| compound | theory | remark | Young's modulus of elasticity [GPa] |
|---|---|---|---|
| non-crystalline Hf26Cu30Fe22N22 | ML-r2SCAN | a learned potential made the glass; the modulus is about 15% above a fully relaxed glass's | 126 |
| non-crystalline Zr0.87Sr0.08Sc0.05O1.378N0.345 | ML-r2SCAN+rVV10 | a learned potential made the glass | 134 |
| amorphous B86La14 oxide | ML-r2SCAN+rVV10 | a learned potential made the glass | 51.6 |
| non-crystalline In2S73Te25 | ML-r2SCAN+rVV10 | a learned potential made the glass | 13.5 |
| amorphous Fe65B18P17 | ML-r2SCAN | a learned potential made the glass; the modulus is about 15% above a fully relaxed glass's | 171 |
| non-crystalline Si89C6N5 (mass density 2.698 g cm⁻³) | ML-r2SCAN+rVV10 | a learned potential made the glass | 148 |
| non-crystalline 26.6Nb2O5-40.5TiO2-32.9HfO2 (mol%) | ML-r2SCAN+rVV10 | a learned potential made the glass | 102 |
| amorphous Hf50La50 oxynitride with 42% N | ML-r2SCAN+rVV10 | a learned potential made the glass | 101 |
| non-crystalline 87.6SiO2-8.4Ta2O5-3.9Na2O (mol%) | ML-r2SCAN+rVV10 | a learned potential made the glass | 64 |
| amorphous Si71Ca19B10 oxynitride with 48% N | ML-r2SCAN+rVV10 | a learned potential made the glass | 118 |
| amorphous In41Si26Sn19P14 oxide | ML-r2SCAN+rVV10 | a learned potential made the glass | 86 |
| non-crystalline 46Al2O3-48.2BaO-5.8TiO2 (mol%) | ML-r2SCAN+rVV10 | a learned potential made the glass | 72 |